Neural-network predictions for possibly hypothetical materials (not simulated directly)

Compound; Symmetry; Theory; Remark; Predicted energy gap [eV]
C₁₀H₁₈Cl₄CuN₄; Ccc2; ML-HSE06 hybrid DFT; -; 3.03
iodosodalite (Na₄Al₃Si₃O₁₂I); -; ML-HSE06 hybrid DFT; -; 5.53
Ge₄H₄CdN₄O₆; P2₁/c; ML-HSE06 hybrid DFT; -; 4.40
BaCa₂In₆GeO₁₄; P1̄; ML-HSE06 hybrid DFT; -; 3.37
RbInP₂S₇; C2; ML-HSE06 hybrid DFT; -; 3.20
MoB2O6; P21; ML-HSE06 hybrid DFT; -; 4.24
YFeP3ClO10; P-1; ML-HSE06 hybrid DFT; -; 3.36
Ti₅VPd₄; P4/mmm; ML-HSE06 hybrid DFT; -; 0.00
K₃EuSi₂O₇; P6₃/mmc; ML-HSE06 hybrid DFT; -; 3.38
Mo₂Ir₆RuO₁₅; P1; ML-HSE06 hybrid DFT; -; 0.62
Ba₂In₂Ga₂Sb₂O₁₃; P1̄; ML-HSE06 hybrid DFT; -; 3.78
NdScO3; Pnma; ML-HSE06 hybrid DFT; 4f levels left out; 6.15